Calculated results with some random noise added

HfO2 (space group Pca21), complex of nitrogen substituting for oxygen and substitutional strontium on the hafnium sublattice by approximate HSE06 → transition level for +2/+1 relative to the VBM 1.46 eV